Output of a DFT surrogate (not calculations):

* TiNb2 [P63/mmc]: ML-r2SCAN+D4 elastic shear modulus 26.8 GPa
* MgCd7Se8 [F-43m], Fe_Mg: ML-HSE06 (remark: further charges may be stable) (+/0) thermodynamic transition level above the valence band edge 0.60 eV
* Ni2AuGa4 [C2/m]: ML-r²SCAN bulk modulus B 118 GPa
* Li3V3ZnAg9F24 [P2/m]: ML-HSE06 predicted bandgap energy 1.37 eV
* HfTiON2 [Immm], at 300 K: ML-r²SCAN isotopically pure lattice thermal conductivity 10.1 W/(m·K)
* Dy2O3 [P-3m1], interstitial H: ML-HSE06 (remark: further charges may be stable; 4f levels left out) (+/0) thermodynamic transition level above the valence band edge 3.66 eV
* MgAl2C2(10-11) [P-3m1] on a ZnO(11-20) [P63mc] substrate: ML-r2SCAN+rVV10 (remark: this method failed a lab check) work per unit area to separate the interface into two free surfaces 2.01 J/m²
* Sr7Yb7Ni14PdAu4 [R3m]: ML-r²SCAN plasma frequency ω_p 1.72 eV
* C4H10Cu2I2N2 [C2/c]: ML-r²SCAN electron effective mass 0.91 m0
* Y0.5Bi0.5InO3/SrSn0.5Ge0.5O3 on SrHfO3(001): an ML model of a dielectric-dependent hybrid + SOC (remark: this method failed a lab check) conduction band offset (SrSn0.5Ge0.5O3 relative to Y0.5Bi0.5InO3) -2.15 eV
* β-In0.5Ga1.5O3/β-Al1.25Ga0.75O3 grown on β-Al0.75Ga1.25O3(−201): an ML model of a dielectric-dependent hybrid + SOC (remark: this method failed a lab check) conduction band offset (β-Al1.25Ga0.75O3 relative to β-In0.5Ga1.5O3) 1.34 eV
* La0.5Bi0.5Al0.75Sc0.25O3/LaAlO3 grown on Sr0.5Pb0.5Hf0.25Ti0.75O3(001): an ML model of a dielectric-dependent hybrid + SOC (remark: this method failed a lab check) conduction band offset (LaAlO3 relative to La0.5Bi0.5Al0.75Sc0.25O3) 0.97 eV